Calculated results with some random noise added

The N_O-H_i complex in monoclinic Ga2O3 was studied in approximate HSE06, where its binding energy evaluated at mid-gap equals 0.88 eV. Within approximate HSE06, a complex of substitutional Si on the Al sublattice and a Si atom occupying an Al site in wurtzite AlN (space group P63mc) is found to have a binding energy (attraction positive) for Si_Al(+1) + Si_Al(+1) → Si_Al–Si_Al(+2) of -0.8 eV. Within approximate HSE06, a C atom occupying a N site beside an As atom occupying a N site in wurtzite GaN is found to have an energy gain upon As_N(+1) + C_N(0) → As_N–C_N(+1) of 1.57 eV. Within approximate HSE06, the F_O-V_Hf pair in hafnon, HfSiO4 is found to have a binding energy, neutral complex from neutral partners of 5.72 eV. Al substituting for Si with Al substituting for Si as its nearest neighbour in sinoite (Si2N2O) was studied in approximate HSE06, where its fixed-charge binding energy for Al_Si(-1) + Al_Si(0) → Al_Si–Al_Si(-1) equals 0.54 eV. Within approximate HSE06, the P monovacancy adjacent to a single Mg atom replacing Ga in zinc-blende GaP (space group F-43m) (remark: v_P can rearrange into a lower defect) is found to have an energy lowering upon pairing, Mg_Ga(-1) + v_P(-2) → Mg_Ga–v_P(-3) of 0.39 eV. Within approximate HSE06, a complex of an Ag atom occupying a Zn site and a H atom at an interstitial site in zinc-blende ZnS (space group F-43m) is found to have an equilibrium binding energy at the valence band's top of 0.52 eV. Within approximate HSE06, the Y_Hf-F_i complex in monoclinic HfO2 (space group P21/c) (remark: Y_Hf–F_i can rearrange into a lower defect; F_i can rearrange into a lower defect) is found to have a binding energy when E_F lies at the conduction band's bottom of 0 eV.